Task: estimate the ML-r2SCAN+rVV10 result for GaBi₂ (P6/mmm) (remark: probably metallic, and in good metals electrons carry most of the heat).
Answer: minimum lattice thermal conductivity 0.27 W/(m K)

Q: What does ML-GW (G0W0@r2SCAN) give for Cs3Y6Tl4As3S12 (P21)?
A: The estimated least direct gap is 2.0 eV.

Task: estimate the ML-r2SCAN meta-GGA result for LaHf₂ZrSiB₃ (P6/mmm).
Answer: highest plasma frequency 4.4 eV

Q: What does ML-r2SCAN meta-GGA give for LaCoRh (Pnma)?
A: The cohesive energy is 5.1 eV/atom.